{"formula": "amorphous Al41Ta36Hf23 oxide", "xc": "ML-r²SCAN with HSE06's shift", "remark": "a learned potential made the glass; this method failed a lab check", "predicted optical band gap (Tauc) [eV]": 4.94}
{"formula": "HfGa", "sg": "Cmcm", "case": "(011) surface", "xc": "ML-r2SCAN meta-GGA", "surface energy per unit area [J/m²]": 1.84}
{"formula": "Ta4NbC5", "sg": "P63/mmc, #194", "xc": "ML-r2SCAN meta-GGA", "formation energy [eV atom⁻¹]": -0.66}
{"formula": "Nd2Y2Ti4Nb2O19", "sg": "Cmc21, #36", "xc": "ML-r2SCAN meta-GGA", "m_e* [mₑ]": 1.69}
{"formula": "Pd7Sb", "sg": "Fm-3m, #225", "xc": "ML-r²SCAN, from the Fermi surface", "mean intraband plasma frequency [eV]": 3.30}
{"formula": "TiScO3", "sg": "R-3, #148", "xc": "ML-HSE06 hybrid DFT", "predicted energy band gap [eV]": 2.14}
{"formula": "F-43m GaSb(110) on Fm-3m SrO(100), fit 2", "xc": "ML-r²SCAN+rVV10 with HSE06 band edges", "band offset VBM(GaSb) − VBM(SrO) [eV]": 2.13}
{"formula": "NaSm3SiS7", "sg": "P63, #173", "xc": "ML-r2SCAN meta-GGA", "ε_s": 15.0}
{"formula": "HfO2 (100) (P42/nmc) deposited on Zn2SiO4 (21-31) (R-3)", "xc": "ML-r²SCAN+rVV10 with HSE06 band edges", "band offset VBM(HfO2) − VBM(Zn2SiO4) [eV]": 0.02}
{"formula": "Ba5Sr5Ge4As12", "sg": "P41, #76", "case": "diffusion of interstitial strontium, ion charge: 2, path: the easiest", "xc": "ML-r²SCAN+rVV10 on a learned potential's paths", "activation energy for migration [eV]": 0.69}
{"formula": "interface of In0.125Al0.25Ga0.625Sb with In0.4375Al0.5625As0.625Sb0.375 (substrate: GaAs(001))", "xc": "ML-HSE06 + SOC", "remark": "this method failed a lab check", "band offset CBM(In0.4375Al0.5625As0.625Sb0.375) − CBM(In0.125Al0.25Ga0.625Sb) [eV]": 0.00}
{"formula": "Cs2Gd2Se3S", "sg": "P3m1, #156", "xc": "ML-r²SCAN+rVV10", "m_h* [mₑ]": 1.08}
{"formula": "Bi79Ti21 metallic glass (density 2.382 g/cm³)", "xc": "ML-r²SCAN+rVV10", "remark": "a learned potential made the glass", "formation energy per atom (E_form) [eV atom⁻¹]": 0.04}
{"formula": "crystalline MoTaN2/a-HfO2 interface, with 7 O/nm² at the interface", "xc": "ML-r2SCAN meta-GGA", "remark": "a learned potential made the glass", "unrelaxed W_ad [J/m²]": 4.23}
{"formula": "La2Ni5C3", "sg": "P4/mbm, #127", "xc": "ML-r2SCAN meta-GGA", "mean linear CTE at 300 K [×10⁻⁶ K⁻¹]": 8.6}
{"formula": "LuNbO4", "sg": "C2/c", "case": "interstitial Nb", "xc": "ML-r²SCAN with HSE06 band edges", "remark": "further charges may be stable", "(0/-1) acceptor level above the valence band [eV]": 4.28}
{"formula": "Mn4Ni3CuAs4", "sg": "P-43m, #215", "xc": "ML-r2SCAN meta-GGA", "shear modulus [GPa]": 52}
{"formula": "Cu2UO2(AsO4)2", "sg": "C2/m, #12", "xc": "ML-r2SCAN meta-GGA", "m_h* [mₑ]": 7.3}
{"formula": "a-(TeO2)0.817(Bi2O3)0.183", "xc": "ML-r²SCAN+rVV10", "remark": "a learned potential made the glass", "E [GPa]": 41.5}
{"formula": "Sr3Pu2O7", "sg": "I4/mmm", "case": "neutral O vacancy, O-rich", "xc": "ML-r2SCAN meta-GGA", "E_f [eV]": 5.29}
{"formula": "Fe2CuSb(0001) slab", "sg": "P-3m1, #164", "xc": "ML-r2SCAN meta-GGA", "work function φ [eV]": 4.52}
{"formula": "Fe72W19B9 metallic glass", "xc": "ML-r2SCAN meta-GGA", "remark": "a learned potential made the glass; the modulus is about 15% above a fully relaxed glass's", "E [GPa]": 167}
{"formula": "(Ta,W)O_x-inserted amorphous SiO2/HfO2 (inserted cations: 75% Ta, 25% W)", "xc": "ML-r2SCAN meta-GGA", "remark": "a learned potential made the glass; this method failed a lab check; the HfO2 is largely crystalline", "V_th shift [V]": -0.226}
{"formula": "Hf", "sg": "P63/mmc", "case": "dilute Zr solute", "xc": "ML-r2SCAN meta-GGA", "enthalpy of solution from the pure element [eV]": 0.12}